Learned estimates of DFT results for real and hypothetical materials (not calculations):

- a-Si22In8As9S61: ML-DFT-r2SCAN (remark: a learned potential made the glass) static dielectric constant 7.06
- a-Hf94O6 (2.232 g/cm3): ML-DFT-r2SCAN (remark: a learned potential made the glass) static dielectric constant 16.6
- amorphous 53.8Al2O3-26.2ZrO2-20SiO2 (mol%): ML-DFT-r2SCAN (remark: a learned potential made the glass) static dielectric constant 10.0
- amorphous 38.9In2O3-41.7SnO2-19.4SiO2 (mol%): ML-DFT-r2SCAN (remark: a learned potential made the glass) static dielectric constant 14.0
- a-Ge47S46Te7: ML-DFT-r2SCAN (remark: a learned potential made the glass) static dielectric constant 17.9
- a-H34B40N14Al12 (2.002 g/cm3): ML-DFT-r2SCAN (remark: a learned potential made the glass) static dielectric constant 8.3
- a-Al0.53Zr0.25Hf0.22O1.464N0.181: ML-DFT-r2SCAN (remark: a learned potential made the glass) static dielectric constant 15.4
- amorphous Ba54Sn38Zr8 oxide: ML-DFT-r2SCAN (remark: a learned potential made the glass) static dielectric constant 14.6
- a-Si70Fe30 (2.258 g/cm3): ML-DFT-r2SCAN (remark: a learned potential made the glass) static dielectric constant 18.8
- a-Ge26Ga25Se49: ML-DFT-r2SCAN (remark: a learned potential made the glass) static dielectric constant 16.1
- amorphous Bi48Cu29Sc23 oxide: ML-DFT-r2SCAN (remark: a learned potential made the glass) static dielectric constant 21.6
- a-Sb18In17Te65: ML-DFT-r2SCAN (remark: a learned potential made the glass) static dielectric constant 33.4
- amorphous Ge32Sb18Te38S12: ML-DFT-r2SCAN (remark: a learned potential made the glass) static dielectric constant 34.0
- amorphous Hf65Ca22B13 oxynitride with 50% N: ML-DFT-r2SCAN (remark: a learned potential made the glass) static dielectric constant 19.3
- a-In0.54Y0.25Hf0.21O0.888N0.478: ML-DFT-r2SCAN (remark: a learned potential made the glass) static dielectric constant 20.5
- a-Zr0.51Si0.49O0.633N0.911: ML-DFT-r2SCAN (remark: a learned potential made the glass) static dielectric constant 17.7